Learned estimates of DFT results for known or invented materials (not calculations).

ML-r²SCAN predicts that the (010) surface plane of Zn₂TiReO₆ (space group #9) has a γ_surf of 1.33 J m-2.
ML-DFT-LDA predicts that the (111) surface of LiMgNbO4 (space group Cmcm) has a γ_surf of 0.94 J m-2.
ML-r²SCAN predicts that the (001) surface plane of HfRh (space group #129) has a γ_surf of 1.85 J m-2.
ML-r2SCAN+rVV10 predicts that the (103) surface plane of La₃Pt₈Ge₃ (space group #71) has a γ_surf of 1.36 J m-2.
ML-r²SCAN predicts that the (102) surface plane of Ni₄PdAlP (space group #123) has a γ_surf of 2.04 J m-2.
ML-r²SCAN predicts that the (110) surface plane of TiVWAl (space group #216) has a γ_surf of 2.39 J m-2.
ML-r²SCAN predicts that the (102) surface plane of TaAuGe₂ (space group #129) has a γ_surf of 1.03 J m-2.
ML-r²SCAN predicts that the (011̄8) surface plane of MnTi₃Se₈ (space group #166) has a γ_surf of 0.30 J m-2.
ML-r²SCAN predicts that the (110) surface plane of Gd₂V₂HgRuRh₂ (space group #5) has a γ_surf of 1.46 J m-2.
ML-r²SCAN predicts that the (130) surface plane of NbZn₂Ga (space group #63) has a γ_surf of 1.57 J m-2.
ML-r²SCAN predicts that the (001) surface plane of MgGaAlGeAs₄ (space group #2) has a γ_surf of 0.71 J m-2.
ML-r²SCAN gives the (112̄) surface plane of TaVTe₃ (space group #11) a γ_surf of 0.20 J m-2.